Compound & Space group & Case & Functional & Remark & Result \\
\hline
melt-quenched amorphous gallium-germanium-tellurium-selenium (35 at.% Ga, 19 at.% Ge, 9 at.% Te and 37 at.% Se) & - & - & ML-r2SCAN+D3 & a learned potential made the glass & predicted band gap excluding tail states 1.65 eV \\
cubic Ac2Th2O7 & Fd-3m, No. 227 & point defect Vac_Th & ML-hybrid DFT (HSE06) & further charges may be stable & transition level ε(0/−) measured from the VBM 1.44 eV \\
triclinic Na3Sc3Mn4P2O15 & P1, No. 1 & - & ML-r2SCAN+U & - & predicted band gap 2.90 eV \\
orthorhombic Zr6In5Ga & Cmmm, No. 65 & - & ML-DFT (r2SCAN) & - & bulk modulus B 103 GPa \\
triclinic C5H13KN2O9P2 & P-1, No. 2 & - & ML-r2SCAN+rVV10 & - & hole eff. mass 19.2 m_0 \\
Mo2C/BeTe (001) Schottky contact & - & - & ML-DFT (r2SCAN) & - & interfacial energy γ 1.89 J m-2 \\
ZnCo2Ir & C222 & (131) surface & ML-DFT (r2SCAN) & - & work function 4.87 eV \\
orthorhombic Sr3YNi2O8 & Amm2, No. 38 & - & ML-r2SCAN+U & - & unscreened plasma frequency 2.28 eV \\
tetragonal Cu2CdSiSe4 & I-42m, No. 121 & - & ML-DD-RSH-CAM with spin-orbit coupling & - & predicted band gap 1.90 eV \\
La2RhIrGe4 & Amm2 & - & ML-DFT (r2SCAN) & - & enthalpy of formation -0.90 eV per atom \\
melt-quenched amorphous Ba21.9Si11Al9.3O57.8 & - & - & ML-DFT (r2SCAN) & a learned potential made the glass & εs 11.7 \\
hexagonal Sc4SnC3 & P63/mmc, No. 194 & - & ML-DFT (r2SCAN) & - & intrinsic resistivity at 300 K 19.0 μΩ·cm \\
Si0.28125Ge0.71875/Si0.15625Ge0.84375 on Si0.5Ge0.5(001) & - & - & ML-HSE06 + spin-orbit coupling & this method failed a lab check & conduction-band offset (Si0.15625Ge0.84375 minus Si0.28125Ge0.71875) 0.05 eV \\
rhombohedral Sr2NiZn & R3m, No. 160 & - & ML-DFT (r2SCAN) & - & bulk modulus B 25.2 GPa \\
PtI2 (2L) & - & - & ML-r2SCAN+rVV10 & this method failed a lab check & separation work 0.313 J m-2 \\
I-43m Ca4Al6O13(100) on Fm-3m CaO(100), fit 2 & - & - & ML-r2SCAN+rVV10 with HSE06 band edges & - & valence-band offset (Ca4Al6O13 minus CaO) -1.39 eV \\
a-Zr0.7Nb0.3O1.31N0.56/GaN interface & - & - & ML-r2SCAN with hybrid band edges & a learned potential made the glass; this method failed a lab check & conduction band offset (CBO, barrier for electrons) 0.28 eV \\
Ba2Np12HF & P-6m2 & - & ML-DFT (r2SCAN) & - & predicted band gap 0.00 eV \\
Er3Si5/ZnO (10-10) Schottky contact & - & - & ML-r2SCAN with HSE06 band edges & this method failed a lab check; 4f levels left out & barrier height ΦBn -0.40 eV \\
triclinic H14C9Cl4 & P-1, No. 2 & - & ML-r2SCAN+rVV10 & - & hole eff. mass 7.3 m_0 \\
SrAuInGa2 & Imm2 & (100) surface & ML-RPBE & - & adsorption energy of CH3 calculated with the RPBE functional 0.84 eV \\
rhombohedral Bi (0001)/hexagonal MoSe2 (0001) stack & - & - & ML-r2SCAN+rVV10 with HSE06 band edges & this method failed a lab check & barrier height ΦBn 0.36 eV \\
(110)-oriented cubic Co2ZrSb surface & Fm-3m, No. 225 & - & ML-RPBE & - & energy of sulfur adsorption with the revised Perdew–Burke–Ernzerhof (RPBE) functional -2.74 eV \\
melt-quenched amorphous germanium-tellurium (12 at.% Ge and 88 at.% Te) & - & - & an ML model of a learned potential & - & mass density ρm 5.57 g/cm³ \\
BiSb3 & Pmm2 & - & ML-r2SCAN+rVV10 & - & predicted band gap 0.00 eV \\
triclinic Fr3CsLi2Y2I12 & P-1, No. 2 & - & ML-r2SCAN+rVV10 & - & conduction-band effective mass 2.03 m_0 \\
Zn on top of a-HfSiO4 & - & - & ML-DFT (r2SCAN) & a learned potential made the glass & work per unit area to separate the interface without relaxation 0.46 J m-2 \\
RhSbP & P21/c & N on P's site, in the growth that favours it most & ML-r2SCAN with HSE06 band edges & further charges may be stable & ΔHf (EF = E_VBM + Eg/2) 3.18 eV \\
monoclinic LuScGa4Au2Se5S3 & P21, No. 4 & - & ML-r2SCAN+rVV10 & - & bulk modulus B 46.1 GPa \\
monoclinic CsSc5S8 & Cm, No. 8 & - & ML-hybrid DFT (HSE06) & - & enthalpy of formation -2.10 eV per atom \\
rhombohedral SrHf4Se8 & R-3m, No. 166 & point defect Vac_Se (q = 0), under selenium-rich conditions & ML-r2SCAN+rVV10 & - & formation enthalpy 4.18 eV \\
RaZrF6 & Fm-3m & - & ML-hybrid DFT (HSE06) & - & predicted band gap 9.07 eV \\